Values estimated by a neural network for real and hypothetical materials (not simulated directly).

an ML model of a learned potential predicts that As43Sb11Te16Se30 glass has a mass density ρm of 4.84 g/cm³.
ML-r2SCAN+rVV10 with HSE06 band edges gives trigonal BaMg2As2(10-11) contacted by tetragonal SrGa4(103), coincidence cell 2 (remark: this method failed a lab check) an Ec − EF at the interface of 0.57 eV.
ML-r2SCAN+rVV10 gives MgGeI4 [C2/m, no. 12] a hole effective mass of 0.88 m₀.
ML-r2SCAN+rVV10 predicts that the (010) surface of InRh3Te2S3 [P212121, no. 19] has a surface formation energy of 1.05 J/m².